Approximate values from a learned model (not first-principles results)

ML-r²SCAN+rVV10 gives orthorhombic Ru₅Si₃(100) on top of cubic LaSb(100) a shortest distance across of 2.58 Å.

ML-r²SCAN+rVV10 gives orthorhombic Si₂CN₄(100) on top of ζ-Fe2N-type V₂C(110) a shortest distance across of 1.94 Å.

ML-r²SCAN+rVV10 gives tetragonal BaCu₂O₂(001) on top of zircon-type ZrSiO₄(110) a shortest distance across of 1.93 Å.

ML-r²SCAN+rVV10 gives cubic SrF₂(111) on top of zircon-type HfSiO₄(101), fit 2 a shortest distance across of 2.06 Å.